Please note that all values here are machine-learned estimates of the indicated method's results, not actual calculations or measurements. Some random noise has been added.

Within the surrogate r2SCAN approximation, the film-substrate work of separation (including relaxation, with the impurity remaining on the surface where it is more stable) for Nb2O5(111) (B-type pentoxide structure) covered first with 1.4e15 C atoms per square centimetre and then with Mo(110) (remark: not checked against measurements) takes the value 0.4 J/m2.
The surrogate HSE06 functional places the binding energy (separated minus paired, all defects neutral) for the nearest-neighbour pair of Al at a site normally held by Ge and Se on the Si sublattice in SiGe at 2.1 eV.
In the surrogate r2SCAN description of Pd(111) deposited over 4.3 atoms of Cl per square nanometre on rutile-type RuO2(100) (remark: not checked against measurements), the relaxed separation work (lower of the values for leaving the impurity on the film or on the substrate) is 0.42 J/m².
In the case of the Te_Si substitutional defect placed at the EuSi2-on-SiGe(001) interface (remark: an idealized interface), the segregation energy (best interface site versus semiconductor bulk, negative values favour pile-up) from surrogate r2SCAN is about -1.77 eV.
In the surrogate r2SCAN description of a single Bi atom replacing Ge at the interface of VSi2 (CrSi2 type) on Ge(111) (remark: an idealized interface), the interfacial segregation energy is about -0.8 eV.
Surrogate HSE06 pairwise binding energy for the nearest-neighbour configuration of an interstitial H atom and the Sb_Ge substitutional defect in Ge (remark: all defects neutral): 0.4 eV.
Turning to Sb at a site normally held by Si located at the Si(001)/Ti2In5 (relaxed from COD 7222709) boundary (remark: an idealized interface), the surrogate r2SCAN minimum segregation energy (interface minus semiconductor interior, at the most favourable site) amounts to about -0.7 eV.
Surrogate HSE06 predicts the incremental binding energy (separate cluster and interstitial minus the combined complex, all neutral) for the defect in germanium made by adding Nb at an interstitial site to a vacancy whose nearest neighbours include three Mg to be 2.32 eV.
Applied to an interface between PtGe2 and Si(110) containing the F_i defect (remark: an idealized interface), surrogate r2SCAN gives the bulk-to-interface transfer energy (dopant energy at the best interface site minus that in the semiconductor) as about -0.3 eV.
The interfacial segregation energy (energy at the preferred interface site, taking the semiconductor interior as zero) that surrogate r2SCAN assigns to the Al-on-Si substitution at the junction of Ti3Pt5 and Si(111) (remark: an idealized interface) is about -1.58 eV.
The value we adopt for the surrogate HSE06 neutral complex binding energy of Te on the O sublattice paired with the V_Al defect at nearest-neighbour distance in Al2O3 (R-3c) is 7.6 eV.
Surrogate r2SCAN puts the energy of segregation (dopant at the optimal interface site minus dopant in the semiconductor) for N occupying one Si site at the interface that Si(001) forms with TaGe2 (CrSi2 type) (remark: an idealized interface) at about -2.1 eV.
Surrogate HSE06 predicts the binding energy (drop in energy from two distant neutral defects to one neutral pair) for a complex of Hf at a site normally held by Ge and Co at an interstitial site at nearest-neighbour separation in Ge to be 0.82 eV.
If you need the solute segregation energy (energy with the dopant at its preferred interface site less that with it in the semiconductor) for Al at a site normally held by Si at the TaNi2 (relaxed from COD 1522278)/Si(111) interface (remark: an idealized interface), surrogate r2SCAN gives -1.5 eV.
